Estimated by a model fitted to DFT

Formula  Method  Remark  Work of separation [J/m²]
film of Hf$_5$Si$_3$(10$\bar{1}$0) on rhombohedral BaTiO$_3$(11$\bar{2}$0)  estimated r2SCAN+rVV10  this method failed a lab check: work of separation  2.5
film of NbRu(110) on TbHg(110)  estimated r2SCAN+rVV10  -  3.2
film of NdS$_2$(100) on Sr$_3$Sn$_2$O$_7$(100)  estimated r2SCAN+rVV10  -  1.1
film of NaBr(100) on TeO$_3$(10$\bar{1}$1)  estimated r2SCAN+rVV10  -  0.5